Estimated by a model fitted to DFT

ML-predicted r2SCAN+rVV10 run on P42/mnm CoF2(101) on I-42d CaGeN2(101) finished: work of separation = 1.7 J/m²
ML-predicted r2SCAN+rVV10 run on tetragonal Hf₂Ge(101)/hexagonal Tc(0001) stack finished: work of separation = 4 J/m²
ML-predicted r2SCAN+rVV10 run on tetragonal Mo₃B₂(201)/trigonal TiSe₂(0001) stack finished: work of separation = 1.4 J/m²
ML-predicted r2SCAN+rVV10 run on hexagonal Pt₂Si₃(0001)/tetragonal MnGa(001) stack finished: work of separation = 3.5 J/m²
ML-predicted r2SCAN+rVV10 run on cubic Ti₂C(111)/matlockite-type BaHCl(001) stack (remark: this method failed a lab check: work of separation) finished: work of separation = 1 J/m²
ML-predicted r2SCAN+rVV10 run on Sr-terminated SrMoO₃(001)–CuZn(110) interface (remark: this method has passed no lab check, and failed one on pairs that react) finished: work of separation = 1.2 J/m²
ML-predicted r2SCAN+rVV10 run on Zn(0001) on MoO3(100) (molybdite structure) (remark: this method failed a lab check: a work of adhesion's change between two substrates) finished: work of separation = 0.7 J/m²
ML-predicted r2SCAN+rVV10 run on cubic YPd₃(110)/α-Ti₂Se(010) stack finished: work of separation = 3.1 J/m²
ML-predicted r2SCAN+rVV10 run on tetragonal Rb₂HgO₂(110)/wurtzite-derived Mg₂PN₃(100) stack finished: work of separation = 1.3 J/m²
ML-predicted r2SCAN+rVV10 run on trigonal Co₂AlSi₂(0001)/cubic PbTe(100) stack (remark: this method failed a lab check: work of separation) finished: work of separation = 0.8 J/m²
ML-predicted r2SCAN+rVV10 run on tetragonal Ti₃Ge(101)/hexagonal Ti(0001) stack finished: work of separation = 4.1 J/m²
ML-predicted r2SCAN+rVV10 run on Mg(0001) on TaSi2(10−11) (C40 structure) (remark: this method has passed no lab check, and failed one on pairs that react) finished: work of separation = 1.9 J/m²
ML-predicted r2SCAN+rVV10 run on orthorhombic Bi₂TeO₅(100)/cubic NaCl(100) stack finished: work of separation = 0.4 J/m²
ML-predicted r2SCAN+rVV10 run on hexagonal close-packed Lu(101̄1)/tetragonal TiSb₂(112) stack finished: work of separation = 2.6 J/m²
ML-predicted r2SCAN+rVV10 run on face-centered cubic Pd(100)/cubic AlP(110) stack (remark: this method failed a lab check: work of separation) finished: work of separation = 3.2 J/m²
ML-predicted r2SCAN+rVV10 run on Pn-3m Ag2O(110) on Fm-3m Na2Se(110) finished: work of separation = 1 J/m²